These calculated values have been blurred a little, so none is exact.

Applied to a film of TaAs(001) on TeO2(100) (remark: this method failed a lab check: a barrier's change between two metals on one substrate), approximate r2SCAN+rVV10 with HSE06 band edges gives the Φ_Bp as 2.1 eV.
Question: For AlGaN2(000-1) with an YGa overlayer (remark: this method failed its lab check), what is the Φ_Bp in approximate r2SCAN with HSE06 band edges? Answer: 2.49 eV.
Note on R-3m MoB2(01-12) on Fm-3m HfO2(111) (remark: this method failed a lab check: a barrier's change between two metals on one substrate): Φ_Bp with approximate r2SCAN+rVV10 with HSE06 band edges is 3.52 eV.
The approximate r2SCAN with HSE06 band edges Φ_Bp for SiGe(110) with a Nb3Ga overlayer (remark: this method failed its lab check) is 0.14 eV.
As for AlGaN2(0001) with a ZrAg overlayer (remark: this method failed its lab check), the Φ_Bp with approximate r2SCAN with HSE06 band edges comes out at 2.24 eV.
Note on amorphous Hf0.6Sc0.4O1.8 on Ge (remark: a learned potential made the glass; this method failed its lab check): valence band offset (barrier for holes from the semiconductor into the insulator) with approximate r2SCAN with hybrid band edges is 3.3 eV.
Within the approximate r2SCAN+rVV10 with HSE06 band edges approximation, the Φ_Bp for a film of Sm(0001) on GaSb(110) (remark: this method failed a lab check: a barrier's change between two metals on one substrate; 4f levels left out) takes the value 0.3 eV.
The predicted Φ_Bp for a film of Pt2B(0001) on SnSe(010) [Cmcm] (remark: this method failed a lab check: a barrier's change between two metals on one substrate), using approximate r2SCAN+rVV10 with HSE06 band edges, is 0.49 eV.
According to approximate r2SCAN with HSE06 band edges, the Φ_Bp for β-Ga2O3(100) with a Na overlayer (remark: this method failed its lab check) equals about 4.43 eV.
Q: What is the approximate r2SCAN with HSE06 band edges Φ_Bp for GaN(0001) with a Co2Si overlayer (remark: this method failed its lab check)? A: 2.56 eV.
If you need the Φ_Bp for 3C-SiC(001) with a CoZn13 overlayer (remark: this method failed its lab check), approximate r2SCAN with HSE06 band edges gives about 1.8 eV.
Here the Φ_Bp for Pm-3m MgPd(110) on P21/c Ca3WO6(010) (remark: this method failed a lab check: a barrier's change between two metals on one substrate) is given by approximate r2SCAN+rVV10 with HSE06 band edges as about 4.69 eV.
The approximate r2SCAN+rVV10 with HSE06 band edges data give the Φ_Bp for the 1L ZrS2/PdBi2 interface (remark: this method failed a lab check: a barrier's change between two contacts, against spectra) as 2.00 eV.
